Estimates only: a machine-learned model predicted what each named method would give, and no value below is a calculation or measurement. Some random noise has been added.

Surrogate HSE06 hybrid DFT | Crᵢ-In_Si in zinc-blende SiGe (#216, long-range-ordered alloy) | binding energy of the complex for neutral pair from neutral constituents (isolated defects minus complex) | 1.55 eV
With exchange and correlation described by surrogate HSE06 hybrid DFT, the E_bind for neutral defects (energy cost of separating the pair) for a P_{O}-Mn_{i} pair in ordered Hf0.5Zr0.5O2 (Pc, atomically ordered alloy) is 3.8 eV.
If surrogate HSE06 hybrid DFT is used for a S<sub>i</sub>-Cd<sub>Ge</sub> pair in α-Ge, the resulting binding energy (positive if they attract) (between neutral defects) is 1.0 eV.
If you need the best-site segregation energy (interface minus semiconductor interior) for In at a site normally held by Si at the buried interface of vanadium nitride (rock salt)-covered silicon (001) (remark: an idealized interface), surrogate r2SCAN meta-GGA gives -0.6 eV.
For Ni at an interstitial site held at a vacant site bordered by one As in substitutional positions in Si, the interstitial binding energy (relative to the existing neutral cluster and a distant neutral interstitial, positive if bound) at the surrogate HSE06 hybrid DFT level of theory is 3.8 eV.
When a single Ta interstitial at the silicon (001) face beneath a layer of platinum (remark: an idealized interface) is treated with surrogate r2SCAN meta-GGA, the bulk-to-interface transfer energy (dopant energy at the best interface site minus that in the semiconductor) is about -2.4 eV.
With the surrogate r2SCAN meta-GGA functional, the segregation energy for the Sc interstitial at the interface between Nb6C5 (relaxed from COD 1536531) and silicon (111) (remark: an idealized interface) works out to -2.6 eV.
